1. HfRu5Cu2 (Pma2): ML-DFT-r2SCAN maximum on-site magnetic moment 0.42 μB
2. Fe3Mg2V4 (I4/mmm): ML-DFT-r2SCAN maximum on-site magnetic moment 2.57 μB
3. Ca3O8V2 (Pm-3m): ML-r2SCAN+U maximum on-site magnetic moment 0.90 μB
4. Mn7TiO16 (Cmmm): ML-r2SCAN+U maximum on-site magnetic moment 2.68 μB